Output of a DFT surrogate for possibly hypothetical materials.

ML-r²SCAN+rVV10 run on Li(110) on Ta-ended TaN(10−12) (tungsten carbide structure) (remark: this method failed a lab check) finished: work of separation (WoS) = 2.33 J/m²
ML-r²SCAN+rVV10 run on Rh(111)/NbC(110) (remark: this method failed a lab check) finished: work of separation (WoS) = 4.91 J/m²
ML-r²SCAN+rVV10 run on Ni(111) on W2B(101) (CuAl2 structure) (remark: this method failed a lab check) finished: work of separation (WoS) = 4.98 J/m²
ML-r²SCAN+rVV10 run on Sn(100)/BeAl2O4(101) (remark: this method failed a lab check) finished: work of separation (WoS) = 0.63 J/m²
ML-r²SCAN+rVV10 run on Rh(001) on Si-ended W5Si3(110) (W5Si3 structure) (remark: this method failed a lab check) finished: work of separation (WoS) = 4.88 J/m²
ML-r²SCAN+rVV10 run on Cr(110) on MoB2(01−12) (rhombohedral MoB2 structure) (remark: this method failed a lab check) finished: work of separation (WoS) = 4.06 J/m²
ML-r²SCAN+rVV10 run on CuAu(101)/baddeleyite-type ZrO2(001) (remark: this method failed a lab check) finished: work of separation (WoS) = 0.96 J/m²
ML-r²SCAN+rVV10 run on Zn(0001)/Zr-ended SrZrO3(101) (remark: this method failed a lab check) finished: work of separation (WoS) = 0.82 J/m²
ML-r²SCAN+rVV10 run on Rh(001) on TaN-ended TaN(11−21) (ε-TaN structure) (remark: this method failed a lab check) finished: work of separation (WoS) = 4.23 J/m²
ML-r²SCAN+rVV10 run on Pb(111)/MoO2(010) (remark: this method failed a lab check) finished: work of separation (WoS) = 0.54 J/m²
ML-r²SCAN+rVV10 run on Os(0001) on Y2O3(110) (bixbyite structure) (remark: this method failed a lab check) finished: work of separation (WoS) = 1.46 J/m²
ML-r²SCAN+rVV10 run on Mo(110) on TiSi2(001) (C54 structure) (remark: this method failed a lab check) finished: work of separation (WoS) = 4.62 J/m²